Estimated by a model fitted to DFT

Task: estimate the estimated hybrid DFT (HSE06) result for Hf on the Zn site complexed with interstitial H in ZnO.
Answer: Eb (positive = bound) for Fermi level in the middle of the gap -0.91 eV

Q: What does ML-hybrid DFT (HSE06) give for Ca on the La site complexed with S on the O site in hexagonal La2O3 (space group P-3m1, no. 164)?
A: The Eb (positive = bound) for (Ca_La–S_O)⁺⁵ from Ca_La⁻¹ + S_O⁺⁶ is 1.77 eV.

Task: estimate the surrogate hybrid DFT (HSE06) result for vanadium on the C site complexed with interstitial Cr in zinc blende SiC.
Answer: Eb (positive = bound) for (vanadium_C–Cr_i)⁰ from vanadium_C⁰ + Cr_i⁰ 1.16 eV

Q: What does surrogate hybrid DFT (HSE06) give for Fe on the B site complexed with P on the B site in h-BN?
A: The Eb (positive = bound) for (Fe_B–P_B)⁻¹ from Fe_B⁻¹ + P_B⁰ is 1.05 eV.

Q: What does ML-predicted hybrid DFT (HSE06) give for Al on the Si site complexed with Fe on the Si site in β-Si3N4?
A: The Eb (positive = bound) for (Al_Si–Fe_Si)⁻¹ from Al_Si⁻¹ + Fe_Si⁰ is 0.18 eV.

Q: What does ML-estimated hybrid DFT (HSE06) give for Mo on Ce's site next to Sc on Ce's site in ceria (CeO2) (space group Fm-3m)?
A: The Eb (positive = bound) for (Mo_Ce–Sc_Ce)⁻² from Mo_Ce⁻¹ + Sc_Ce⁻¹ is 0.1 eV.

Task: estimate the ML-predicted hybrid DFT (HSE06) result for Fe on the In site complexed with Sc on the Ga site in ZnGaInO4 (space group P2/m, no. 10) (an ordered alloy).
Answer: Eb (positive = bound) for Fermi level at the conduction band minimum 0.08 eV

Q: What does ML-predicted hybrid DFT (HSE06) give for Ti on the Be site complexed with an O vacancy in wurtzite BeO?
A: The Eb (positive = bound) for (Ti_Be–V_O)⁺² from Ti_Be⁺¹ + V_O⁺¹ is 1.89 eV.

Task: estimate the estimated hybrid DFT (HSE06) result for C on the O site complexed with Mn on the Zr site in m-ZrO2.
Answer: Eb (positive = bound) for (C_O–Mn_Zr)⁺⁴ from C_O⁺⁶ + Mn_Zr⁻² 3.7 eV

Task: estimate the surrogate hybrid DFT (HSE06) result for Se on the P site complexed with Te on the P site in GaP.
Answer: Eb (positive = bound) for Fermi level at the conduction band minimum -0.37 eV

Task: estimate the ML-predicted hybrid DFT (HSE06) result for C on the Si site complexed with Sn on the Si site in zircon-type HfSiO4.
Answer: Eb (positive = bound) for Fermi level in the middle of the gap 0.39 eV

Q: What does ML-estimated hybrid DFT (HSE06) give for In on the Y site complexed with Sb on the Y site in bixbyite Y2O3?
A: The Eb (positive = bound) for neutral defects is 0.22 eV.